MgMn<sub>3</sub>C<sub>2</sub> [P2<sub>1</sub>/c], C and Mn on each other's sites, charge: 0 / ML-r²SCAN / site-exchange energy for two neighboring atoms 4.08 eV
HoNi2Ge2 (holmium nickel germanide) [I4/mmm], Ge–Ni exchange defect, charge: 0 / ML-r²SCAN / site-exchange energy for two neighboring atoms 1.95 eV
CuCoCrO<sub>4</sub> [P4<sub>1</sub>22], Cu and Cr on each other's sites, charge: 0 / ML-r2SCAN+U / site-exchange energy for two neighboring atoms 1.15 eV
Y<sub>3</sub>Cu<sub>9</sub>Ag<sub>4</sub>Au<sub>2</sub> [Imma], Cu and Ag on each other's sites, charge: 0 / ML-r²SCAN / site-exchange energy for two neighboring atoms -0.03 eV
Ta<sub>4</sub>Co<sub>2</sub>N [Fd-3m], Co and Ta on each other's sites, charge: 0 / ML-r²SCAN / site-exchange energy for two neighboring atoms 1.48 eV
Y<sub>2</sub>Rh<sub>3</sub>Si [R-3m], Si and Y on each other's sites, charge: 0 / ML-r²SCAN / site-exchange energy for two neighboring atoms 2.67 eV
K2Hf2ThSiS10 [P2/m], K and S on each other's sites, charge: 0 / ML-r2SCAN+rVV10 / site-exchange energy for two neighboring atoms 3.16 eV
GeP<sub>4</sub>Te<sub>7</sub> [P-3m1], P and Ge on each other's sites, charge: 0 / ML-r2SCAN+rVV10 / site-exchange energy for two neighboring atoms 0.13 eV